ML estimates for real and hypothetical materials (not simulated directly).

Crystal  Symmetry  Functional  Average electron effective mass [m_e]
Ba₃RaLa₄Ag₄S₁₂  P-1  ML-r2SCAN+rVV10  1.04
Tl₃AuCl₆  P4/mnc  ML-r2SCAN  0.94
NaLi₂Rh₃O₆  C2/m  ML-r2SCAN  1.60
CsNa₂CdH₅  I4/mcm  ML-r2SCAN  0.56
Rb4Zr3Tl4PtS12  P21/m  ML-r2SCAN+rVV10  1.25
La₆CoTe₁₀  P-1  ML-r2SCAN+rVV10  5.2
CaB4O6F2  P-1  ML-r2SCAN  0.65
Cu₂CdB₂O₆  P2₁/c  ML-r2SCAN  17.1
BaAlFeBr₈  Cm  ML-r2SCAN+rVV10  23.4
Zr(TeO₃)₂  P2₁/c  ML-HSE06 with spin-orbit coupling where it matters, over all directions  1.19
KRaPaO₄  I4mm  ML-r2SCAN  20.3
SiHg₄Se₂S₄  Cc  ML-r2SCAN+rVV10  0.126
Ag(AsF₆)F  R-3  ML-r2SCAN  4.9
Ca₆Sb₂AsP  R-3m  ML-r2SCAN+rVV10  0.51
H₁₅Br₂N₃O₂₀  R3  ML-r2SCAN+rVV10  1.63
BiCo2GaO5  P-1  ML-r2SCAN+U  0.60